Machine-learning estimates, not calculations

According to estimated HSE06, the (Cl(i)–Al(C)) defect complex in 4H-SiC has a binding energy E_b (Fermi energy at the valence band edge, > 0 is attractive) of 0.56 eV.

According to surrogate HSE06, the (C(i)–Ta(Zr)) defect complex in monoclinic ZrO2 (space group P21/c) has a binding energy E_b ((Ta(Zr)-C(i))[+1] formed from Ta(Zr)[+1] + C(i)[0], > 0 is attractive) of 0.33 eV.

At the ML-estimated HSE06 level, P on Hf's site next to interstitial Li in monoclinic HfO2 (space group P21/c) shows a binding energy E_b (neutral defects, > 0 is attractive) of 2.56 eV.

According to ML-HSE06, the (Te(C)–P(C)) defect complex in C (space group Fd-3m) has a binding energy E_b ((P(C)-Te(C))[+3] formed from P(C)[+1] + Te(C)[+2], > 0 is attractive) of -3.57 eV.